crystal; symmetry; theory; bulk modulus B0 [GPa]
In5Sb4Se; I4/m; ML-r²SCAN+rVV10; 57
Li₂Ga₂SiPd₂Pt; No. 156; ML-r²SCAN+rVV10; 122
LaW₂Ge₄; No. 139; ML-r²SCAN; 144
Sc2Cu3Zn8Al6; R-3m; ML-PBEsol; 105
Sc(OH)Cl2·5H2O; P-1; ML-r²SCAN+rVV10; 24
Sc3Ag3Ge2Si; P-62m; ML-r²SCAN; 104
Ca7ScCu7Si4Rh; Immm; ML-r²SCAN; 64
Ca₃Y₂Te₃Se₂; No. 160; ML-r²SCAN+rVV10; 56
IrPd₂Ga₈; No. 12; ML-r²SCAN; 106
Ni₂AgSc; No. 123; ML-r²SCAN; 139
Sc₆InSn; No. 123; ML-r²SCAN; 67
Cs2SnI3Cl; Immm; ML-r²SCAN+rVV10; 16
Mg11Ni2Mn7Ge10O40; R-3m; ML-r²SCAN; 177
Y₂MnTe₄; No. 99; ML-r²SCAN; 45
Ge28Ru3Se15S21; C2/m; ML-r²SCAN+rVV10; 42
Ti11V4FeMo3; Immm; ML-r²SCAN; 133